Compound  Space group  Case  Method  Remark  Result
monoclinic BaSi2O5  -  nitrogen on the oxygen site, at the allowed chemical potentials that minimize its formation energy  ML-r2SCAN with HSE06 band edges  further charges may be stable  defect formation energy E^f for a mid-gap Fermi level 1.99 eV
PaKSb2  R-3m  -  ML-DFT-HSE06  -  optical permittivity ε_opt 10.8
silicon/Th0.8125Ge0.1875 heterojunction grown on Si(001)  -  -  ML-HSE06 with spin–orbit coupling  this method failed a lab check  hole barrier from Si into Th0.8125Ge0.1875 -0.52 eV
ZnS/In0.375Al0.3125Ga0.3125P on Ge(110)  -  -  ML-HSE06 with spin–orbit coupling  this method failed a lab check  hole barrier from ZnS into In0.375Al0.3125Ga0.3125P -0.85 eV
Cu4Pt7Ti3  Cmmm  -  ML-DFT-r2SCAN  -  bulk modulus B0 221 GPa
MnGa3CuSe6  P1  (010) surface  ML-DFT-r2SCAN  -  ionisation energy 5.56 eV
melt-quenched amorphous Te0.55Ge0.27Se0.18  -  -  ML-DFT-HSE06  a learned potential made the glass  estimated bandgap energy with band tails omitted 1.41 eV
MoK2S4  I-42m  -  ML-r2SCAN+rVV10  -  electron band mass 1.22 m₀